Estimates, from a fitted model

Each compound, then its ML-estimated room-temperature thermal conductivity [W/(m K)]
Hf3PtO8 = 5.3
Ti0.46Hf0.54CoSb = 9.7
Al$_{4}$Au$_{2}$Sc$_{5}$ = 17.3
SrCS$_{3}$ = 1.01
HgNaGeS$_{3}$ (Cmce, orthorhombic) = 0.62
ordered Sr$_{2}$Sn$_{0.75}$Ge$_{0.25}$ = 0.65
SrCs$_{4}$Ge$_{3}$Se$_{9}$ = 0.450
MgZn$_{2}$Sb$_{2}$ = 2.04
Cu$_{3}$Ce$_{3}$Sb$_{4}$ = 2.22
EuRb$_{3}$F$_{6}$ = 1.56
ZnSnP$_{1.54}$As$_{0.46}$ (I-42d, tetragonal) = 4.15
YBrSe = 2.79
P$_{12}$Cd$_{2}$Sn = 2.36
MoS$_{1.94}$Te$_{0.06}$ = 48.1
PbCuS$_{2}$ = 1.30
Li$_{3}$Sr$_{12}$PSe$_{14}$S$_{2}$ = 1.13
SrZn(CS3)2 (R-3) = 1.18
Mg0.999Sc0.001TeO4 = 18.2
Ba$_{2}$Si$_{5}$N$_{8}$ = 9.2
Ag$_{2}$SrGe$_{3}$O$_{8}$ = 1.34
Mg$_{3}$Si$_{2}$Hg$_{2}$P$_{6}$ = 1.93
CuMo2S3O13 = 2.31
Al$_{5}$Sm$_{3}$O$_{12}$ = 8.3
CuGeSeO = 3.00